At the ML-HSE06 level, VPb₂O₆ (P4₂/mnm) shows an electronic contribution to the dielectric constant of 6.13. At the ML-PBEsol level, a (011) slab of Ga₃Ti₂Sr (Immm) shows a surface energy γ of 1.21 J m⁻². At the ML-HSE06 level, BaSO₄ (P2₁/m) shows an estimated bandgap of 7.75 eV. According to ML-HSE06, Fe₄VTiGe₂ (P1̄) has an estimated bandgap of 0.00 eV. At the ML-r2SCAN with hybrid band edges level, amorphous Zr0.7Si0.3O2 on 4H-SiC (remark: a learned potential made the glass; this method failed a lab check) shows a conduction-edge offset (Zr₀.₇Si₀.₃O₂ relative to 4H-SiC) of 0.91 eV. At the ML-r2SCAN with hybrid band edges level, the a-La₀.₉Al₀.₁O₀.₉₁N₀.₃₉/ML WS₂ insulator-semiconductor interface (remark: a learned potential made the glass; this method failed a lab check) shows a conduction-edge offset (La₀.₉Al₀.₁O₀.₉₁N₀.₃₉ relative to WS₂) of 2.26 eV. At the ML model of a learned potential level, amorphous Ga₅Si₁₀S₇₉Te₆ shows a mass density of 2.29 g/cm³. According to ML-r2SCAN+rVV10, Sn₄Pb₅Nb₂Cs₁₀S₈ (Cm) has a shear elastic modulus of 6.3 GPa. At the ML-r2SCAN+rVV10 with HSE06 band edges level, Pmc21 AlInN2(010) [wurtzite (10-10)] on R-3m RbLaO2(0001) shows a VBO (AlInN₂ relative to RbLaO₂) of -1.54 eV. According to ML-HSEsol, HgAlPS (P3m1) has a formation enthalpy of -0.55 eV atom⁻¹. According to ML-r2SCAN with HSE06 band edges, interstitial H in Ba3In2O6 (I4/mmm) (in the growth that favours it most) (remark: further charges may be stable) has an energy of defect formation with the Fermi level at the gap centre of -0.02 eV. At the ML-r2SCANh level, ULu₂O₆ (C2/c) shows a formation enthalpy of -3.73 eV atom⁻¹. According to an ML model of a dielectric-dependent hybrid + spin-orbit coupling, PbHfₓTi₁₋ₓO₃ (x = 0.5)/SrₓPb₁₋ₓZrO₃ (x = 0.5), coherently strained to (001)-oriented PbHf₀.₅Ti₀.₅O₃ (remark: this method failed a lab check) has a VBO (PbHf₀.₅Ti₀.₅O₃ relative to Sr₀.₅Pb₀.₅ZrO₃) of -0.07 eV. At the ML-r2SCAN level, Nb3Ir on β-Ga2O3(100) shows a specific interfacial energy of -0.26 J m⁻². According to ML-r2SCAN+rVV10, a (211) slab of BeAg₂GeTe₄ (I4̄2m) has a surface energy γ of 0.43 J m⁻². At the ML-r2SCAN+rVV10 level, amorphous 74.2SiO₂–23.9Al₂O₃–1.9Li₂O (mol%) (remark: a learned potential made the glass) shows a Young's modulus of elasticity of 82 GPa. According to ML-r2SCAN+rVV10, amorphous Si66Sn30Ti4 oxide (remark: a learned potential made the glass) has a Young's modulus of elasticity of 70 GPa. At the ML-r2SCAN level, NbZr₂YO₈ (P2/c) shows a shear elastic modulus of 67 GPa. At the ML-r2SCAN+U, with HSE06's ε∞ level, Ni₂Mn₃TiP₆O₂₄ (P1) shows a static k value of 9.7. At the ML-r2SCAN with HSE06 band edges level, Ba-site Sr (Sr_Ba) in MgBa₄Si₂N₆ (Fddd) (optimal growth conditions for forming the defect) (remark: further charges may be stable) shows an energy of defect formation with the Fermi level at the gap centre of 0.07 eV. According to ML-r2SCAN, the (010) surface of Ba2CuMoO6 (Cmc21) has a DFT-r2SCAN OH adsorption energy of 0.96 eV. At the ML-r2SCAN+rVV10 level, a (112̄0) slab of ordered ZnTe₀.₂S₀.₈ (R3m) shows an IP of 5.45 eV. According to ML-r2SCAN+rVV10, Fm3̄m Ca(100) grown on P4̄m2 HgCdTe₂(001) [zincblende (100)] (remark: this method failed a lab check) has a separation work of 2.13 J m⁻². At the ML-r2SCAN level, LiHf9Cd3O11 (Cmcm) shows a shear elastic modulus of 78 GPa. According to ML-r2SCAN+rVV10 with HSE06 band edges, Cu(111) bonded to KBr(001) has an n-type Schottky barrier height of 2.43 eV. According to ML-RPBE, a (211) slab of ThPd₁₂Ac₃Se₁₆ (Fm3̄) has a ΔE_ads(CO) at the RPBE level of -0.86 eV. At the ML-r2SCAN level, TaLaS₄ (I4₁/a) shows a static k value of 17.3. According to ML-r2SCAN, La₆MgAg₅P₃Ir₆ (P3̄m1) has a bulk modulus B of 106 GPa. At the ML-r2SCAN+rVV10 with HSE06 band edges level, F4̄3m CuI(110) with a P6̄m2 WN(101̄2) overlayer (remark: this method failed a lab check) shows an n-type Schottky barrier height of 1.42 eV. According to ML-r2SCAN, NiNa₂O₂ (Ibam) (remark: without LO-TO splitting) has a highest optical phonon frequency at Γ of 594 1/cm. According to ML-r2SCAN, ZnPd₅P (P4/mmm) has a bulk resistivity at room temperature of 12.2 μΩ-cm. According to ML-r2SCAN+rVV10, a neutral S vacancy in Sb2S3 (C2/m) (S-rich) has a defect formation energy of 1.49 eV.